{"compound": "Y4FeC4", "space_group": "I4/m", "method": "ML-r²SCAN", "bulk modulus B [GPa]": 104}